We used a machine-learned model to estimate what the named method would give for every value below; these are not calculations or measurements. Some random noise has been added.

Question: For Co at an interstitial site at the boundary between Ge(111) and a film of Cr (remark: an idealized interface), what is the best-site segregation energy in ML-estimated r2SCAN? Answer: -1.6 eV.
Entry for the TaSi2/Ge(110) interface with one H atom in an interstitial position (remark: an idealized interface): ML-estimated r2SCAN bulk-to-interface transfer energy (dopant energy at the best interface site minus that in the semiconductor) = -1.79 eV.
This section concerns the Mn_i defect where Re (hcp) meets Si(111) (remark: an idealized interface), whose segregation energy (dopant energy at the best interface site minus that inside the semiconductor) in ML-estimated r2SCAN is about -3.0 eV.
According to ML-estimated r2SCAN, the bulk-to-interface segregation energy for a substitutional As atom at the interface between Ni2Ge (Co2Si type) and Ge(110) (remark: an idealized interface) equals -1.0 eV.
If you need the best-site segregation energy for Al on the Si sublattice at the interface that Si(001) forms with amorphous HfSiO4 (remark: an idealized interface; a learned potential made the glass), ML-estimated r2SCAN gives -0.72 eV.
ML-estimated r2SCAN puts the segregation energy (dopant energy at the best interface site minus that inside the semiconductor) for one Li atom in an interstitial position at the boundary between Si(001) and a film of Pt (remark: an idealized interface) at about -1.2 eV.
Our ML-estimated r2SCAN estimate of the interface segregation energy (referenced to the dopant inside the semiconductor, negative if the best interface site attracts it) for Hf2Si (CuAl2 type) on SiGe(001) with the Al_Si substitutional defect at the interface (remark: an idealized interface) is -0.7 eV.
For an interstitial Al atom at an interface site in the Pd3P/SiGe(001) stack (remark: an idealized interface), ML-estimated r2SCAN gives the interface segregation energy as -2.70 eV.
